Calculated results with some random noise added

approximate HSE06 run on monoclinic ZrO2 in P21/c, H_i interstitial beside an extra, interstitial F atom (remark: F_i–H_i can rearrange into a lower defect; F_i can rearrange into a lower defect) finished: binding energy associated with F_i(-1) + H_i(+1) → F_i–H_i(0) = 0.15 eV